Surrogate-model predictions

ML-hybrid DFT (HSE06) gives a pair made of a Ta substitutional on Hf and C at an interstitial site in m-HfO2 (remark: shallow levels aren't counted) a (3+/+) CTL above the VBM of 2.72 eV.